Surrogate-model predictions

Zn diffusing interstitially in wurtzite gallium(III) nitride (charge state 0) was studied in ML-estimated HSE06 hybrid DFT, where its migration barrier equals 0.75 eV.
Fe diffusing interstitially in rock salt magnesia (charge state +3) was studied in estimated r2SCAN meta-GGA, where its migration barrier equals 0.77 eV.
S migration by the interstitial mechanism in WSe2 (P63/mmc) (bulk 2H, charge +2) was studied in ML-r2SCAN meta-GGA, where its migration barrier equals 1.2 eV.
Within estimated r2SCAN meta-GGA, Mg diffusing interstitially in hexagonal lanthanum(III) oxide (charge state 0) is found to have a migration barrier of 0.89 eV.
Diffusion of Ge-site Mo via Ge vacancies in diamond-cubic germanium (charge state +1) was studied in surrogate r2SCAN meta-GGA, where its migration barrier equals 1.39 eV.
Within ML-r2SCAN meta-GGA, Sb migration by the interstitial mechanism in BeO (P63mc) (wurtzite, charge +3) is found to have a migration barrier of 2.45 eV.
Within ML-estimated r2SCAN meta-GGA, Sb migration by the vacancy mechanism in TaN (P-6m2) (WC-type, on Ta's site, paired with a vacancy of Ta) is found to have a migration barrier of 3.5 eV.
Within ML-predicted r2SCAN meta-GGA, Ca diffusing interstitially in rhombohedral lithium tantalate (charge state +2) is found to have a migration barrier of 2 eV.
Within ML-r2SCAN meta-GGA, Hf diffusing interstitially in zinc blende gallium(III) arsenide (charge state 0) is found to have a migration barrier of 1.66 eV.
W diffusing interstitially in zinc blende ZnTe (charge state +3) was studied in ML-predicted HSE06 hybrid DFT, where its migration barrier equals 1.49 eV.
Within ML-r2SCAN meta-GGA, vanadium migration by the vacancy mechanism in SiC (P63mc) (4H, on Si's site, paired with a vacancy of Si, charge 0) is found to have a migration barrier of 4.98 eV.
S migration by the vacancy mechanism in Sc2O3 (Ia-3) (bixbyite, on O's site, paired with a vacancy of O, charge +2) was studied in ML-estimated r2SCAN meta-GGA, where its migration barrier equals 1.83 eV.
Diffusion of In-site Re via In vacancies in zinc blende indium(III) phosphide (charge state -4) was studied in ML-predicted r2SCAN meta-GGA, where its migration barrier equals 2.02 eV.
Sr diffusing interstitially in β-silicon nitride (charge state +2) was studied in ML-predicted r2SCAN meta-GGA, where its migration barrier equals 0.19 eV.
Within estimated HSE06 hybrid DFT, Cl migration by the interstitial mechanism in Y2O3 (Ia-3) (bixbyite, charge -1) is found to have a migration barrier of 1.64 eV.
W migration by the interstitial mechanism in ZrO2 (P42/nmc) (tetragonal, charge +2) was studied in ML-predicted HSE06 hybrid DFT, where its migration barrier equals 2.11 eV.
Si migration by the interstitial mechanism in Ga2O3 (C2/m) (β-phase, charge +2) was studied in surrogate r2SCAN meta-GGA, where its migration barrier equals 1.09 eV.
Ti migration by the interstitial mechanism in C (Fd-3m) (diamond-cubic, charge +2) was studied in ML-HSE06 hybrid DFT, where its migration barrier equals 1.81 eV.
Within estimated HSE06 hybrid DFT, C diffusing interstitially in cuprite dicopper oxide (charge state -2) is found to have a migration barrier of 1.13 eV.
Fe diffusing interstitially in rutile stannic oxide (charge state +4) was studied in surrogate HSE06 hybrid DFT, where its migration barrier equals 1.13 eV.
Ru diffusing interstitially in zinc blende cadmium telluride (charge state 0) was studied in ML-r2SCAN meta-GGA, where its migration barrier equals 0.72 eV.
Diffusion of Ti-site Bi via Ti vacancies in rock salt titanium monocarbide was studied in ML-estimated r2SCAN meta-GGA, where its migration barrier equals 5.26 eV.
Within surrogate r2SCAN meta-GGA, diffusion of O-site P via O vacancies in monoclinic hafnium dioxide (charge state -1) is found to have a migration barrier of 3.12 eV.
Diffusion of Si-site Al via Si vacancies in fluorite-type nickel disilicide was studied in ML-predicted r2SCAN meta-GGA, where its migration barrier equals 1.74 eV.
Y diffusing interstitially in α-quartz silicon dioxide (charge state +1) was studied in ML-predicted r2SCAN meta-GGA, where its migration barrier equals 0.68 eV.
Diffusion of Zn-site Re via Zn vacancies in zinc blende ZnSe (charge state +1) was studied in ML-HSE06 hybrid DFT, where its migration barrier equals 2.04 eV.
Ti diffusing interstitially in zinc blende ZnS (charge state +4) was studied in ML-estimated r2SCAN meta-GGA, where its migration barrier equals 1.88 eV.
Fe diffusing interstitially in garnet Y3Al5O12 (charge state +2) was studied in surrogate HSE06 hybrid DFT, where its migration barrier equals 0.77 eV.
Within surrogate r2SCAN meta-GGA, F diffusing interstitially in tetragonal strontium titanium oxide (charge state -1) is found to have a migration barrier of 1.02 eV.
Diffusion of Al-site B via Al vacancies in fcc aluminum was studied in estimated r2SCAN meta-GGA, where its migration barrier equals 1.21 eV.
Fe diffusing interstitially in θ-aluminium oxide (charge state 0) was studied in ML-estimated r2SCAN meta-GGA, where its migration barrier equals 0.15 eV.
Within estimated r2SCAN meta-GGA, Bi diffusing interstitially in orthorhombic disilicon dinitride oxide (charge state +3) is found to have a migration barrier of 1.35 eV.